Surrogate-model predictions

{"compound": "tetragonal ZnSnSb2(110) covered by rhombohedral PdCoO2(0001)", "method": "surrogate r2SCAN+rVV10", "remark": "this method failed a lab check: work of separation", "work of separation W_sep [J m⁻²]": 3}
{"compound": "cubic FeRh(110) covered by tetragonal Ta5Si3(110)", "method": "surrogate r2SCAN+rVV10", "work of separation W_sep [J m⁻²]": 4.2}
{"compound": "rhombohedral Ni3S2(01-12) covered by monoclinic TaSe3(001)", "method": "surrogate r2SCAN+rVV10", "work of separation W_sep [J m⁻²]": 1.5}
{"compound": "I4/mmm TaNi2(001) on Fm-3m LiBr(100)", "method": "surrogate r2SCAN+rVV10", "remark": "this method failed a lab check: work of separation", "work of separation W_sep [J m⁻²]": 0.6}
{"compound": "orthorhombic ZrSi(001) covered by cubic ThRh3(111)", "method": "surrogate r2SCAN+rVV10", "work of separation W_sep [J m⁻²]": 3.7}
{"compound": "I4/mcm Fe2B(001) on Fm-3m DyH2(110)", "method": "surrogate r2SCAN+rVV10", "work of separation W_sep [J m⁻²]": 2.6}
{"compound": "Pm-3m TiIr3(110) on Pm-3m TiRe(100)", "method": "surrogate r2SCAN+rVV10", "work of separation W_sep [J m⁻²]": 6}
{"compound": "Fm-3m ThSe(100) on P63/mmc Cr2AlC(10-10)", "method": "surrogate r2SCAN+rVV10", "work of separation W_sep [J m⁻²]": 1.2}
{"compound": "Fm-3m Rh(100) on P6/mmm SrAg5(10-10)", "method": "surrogate r2SCAN+rVV10", "work of separation W_sep [J m⁻²]": 2.8}
{"compound": "orthorhombic GdScO3(100) covered by hexagonal Mg(10-10)", "method": "surrogate r2SCAN+rVV10", "remark": "this method failed a lab check: work of separation", "work of separation W_sep [J m⁻²]": 1.3}
{"compound": "P213 PtAl(110) on P213 RhSi(110)", "method": "surrogate r2SCAN+rVV10", "work of separation W_sep [J m⁻²]": 3.8}
{"compound": "I4/mmm Bi2O2Te(112) on P42/mbc PdSe(100)", "method": "surrogate r2SCAN+rVV10", "work of separation W_sep [J m⁻²]": 0.8}
{"compound": "tetragonal W5Si3(110) covered by hexagonal Pt2Ge(10-10)", "method": "surrogate r2SCAN+rVV10", "work of separation W_sep [J m⁻²]": 3.8}
{"compound": "hexagonal Zr5Ge3(10-10) covered by W(110) (Pm-3n)", "method": "surrogate r2SCAN+rVV10", "work of separation W_sep [J m⁻²]": 4.2}
{"compound": "R-3m Sb(0001) on Cmcm V2B3(111)", "method": "surrogate r2SCAN+rVV10", "work of separation W_sep [J m⁻²]": 1.1}
{"compound": "Pm-3m CoAl(100) on Pm-3m YPt3(100)", "method": "surrogate r2SCAN+rVV10", "work of separation W_sep [J m⁻²]": 5.9}